Estimates for ideal, clean interfaces

Task: estimate the estimated r2SCAN+rVV10 result for TlBiTe2 (01-12) deposited on BaS3 (100).
Answer: W_sep 0.4 J/m2

Q: What does estimated r2SCAN+rVV10 give for F-43m TbNiSb(110) on R-3m KSmS2(10-14)?
A: The W_sep is 0.9 J/m2.

Task: estimate the estimated r2SCAN+rVV10 result for PdHg (110) deposited on ThSe (100).
Answer: W_sep 1.6 J/m2

Q: What does estimated r2SCAN+rVV10 give for P63/mmc Ho(10-11) on Fd-3m LaMg2(110)?
A: The W_sep is 2 J/m2.

Q: What does estimated r2SCAN+rVV10 give for I4/m Ti5Te4(110) on P-6m2 NbN(10-12)?
A: The W_sep is 2 J/m2.

Q: What does estimated r2SCAN+rVV10 give for NiAl (110) deposited on UO3 (110) (remark: this method failed a lab check: work of separation)?
A: The W_sep is 1.6 J/m2.

Task: estimate the estimated r2SCAN+rVV10 result for ZrTe (11-20) deposited on CuAl2 (211).
Answer: W_sep 1.9 J/m2

Q: What does estimated r2SCAN+rVV10 give for TiC (100) deposited on Mo3Al2C (100)?
A: The W_sep is 3.4 J/m2.

Task: estimate the estimated r2SCAN+rVV10 result for Ru (0001) deposited on AgGaSe2 (110) (remark: this method failed a lab check: work of separation).
Answer: W_sep 2 J/m2

Q: What does estimated r2SCAN+rVV10 give for LuIr2 (110) deposited on TeO3 (01-12) (remark: this method failed a lab check: work of separation)?
A: The W_sep is 4.9 J/m2.

Q: What does estimated r2SCAN+rVV10 give for TiAlN2 (001) [rock salt (100)] deposited on Te (10-10) (remark: this method failed a lab check: work of separation)?
A: The W_sep is 1.2 J/m2.

Task: estimate the estimated r2SCAN+rVV10 result for Pm-3m SrTl(110) on P63/mcm Zr5Si3(10-10).
Answer: W_sep 2.2 J/m2

Task: estimate the estimated r2SCAN+rVV10 result for Fe (110) deposited on LaRu2 (110).
Answer: W_sep 3.9 J/m2

Q: What does estimated r2SCAN+rVV10 give for V3Si (100) deposited on SmRh (100)?
A: The W_sep is 4.4 J/m2.

Q: What does estimated r2SCAN+rVV10 give for FePd (001) deposited on Y2MoO6 (100) (remark: this method failed a lab check: work of separation)?
A: The W_sep is 2.1 J/m2.

Task: estimate the estimated r2SCAN+rVV10 result for P63/mmc Sm(0001) on Im-3m W(110).
Answer: W_sep 3.5 J/m2

Task: estimate the estimated r2SCAN+rVV10 result for ZrRu (110) deposited on CuBSe2 (101) (remark: this method failed a lab check: work of separation).
Answer: W_sep 2.4 J/m2

Q: What does estimated r2SCAN+rVV10 give for K2HgO2 (001) deposited on hexagonal MoS2 (0001)?
A: The W_sep is 0.3 J/m2.

Task: estimate the estimated r2SCAN+rVV10 result for Zn (0001)/WO3 (010) (remark: this method failed a lab check: a work of adhesion's change between two substrates).
Answer: W_sep 0.6 J/m2

Q: What does estimated r2SCAN+rVV10 give for Fd-3m MgCu2(111) on Cmce Ga(111)?
A: The W_sep is 2.6 J/m2.

Task: estimate the estimated r2SCAN+rVV10 result for YbSi2 (11-20) deposited on NbIr (101).
Answer: W_sep 3 J/m2

Task: estimate the estimated r2SCAN+rVV10 result for Pt (111) deposited on YbIn (111).
Answer: W_sep 3.5 J/m2

Q: What does estimated r2SCAN+rVV10 give for Rb2S (110) deposited on Bi2Al4O9 (010)?
A: The W_sep is 0.7 J/m2.

Q: What does estimated r2SCAN+rVV10 give for Pt3Te4 (0001) deposited on PbSb2O6 (10-11) (remark: this method failed a lab check: work of separation)?
A: The W_sep is 0.4 J/m2.